ML-r²SCAN+U predicts that LiFe(SeO4)2 [C2/m] (at 300 K) has a frequency below which heat is carried (90%) of 234 cm-1. ML-r²SCAN+rVV10 gives monoclinic Ba$_{18}$La$_6$Ta$_3$N$_{10}$ [C2/m] an interband ε2 (0.75 eV) of 19.4. ML-r2SCAN predicts that tetragonal K$_2$BaAs$_2$O$_7$ [I4/mmm] (temp. 300 K) has a frequency below which heat is carried (90%) of 268 cm-1. ML-r2SCAN predicts that orthorhombic NaSrAlH$_6$ [Pnma] has a r2SCAN gap without the coupling of 3.42 eV.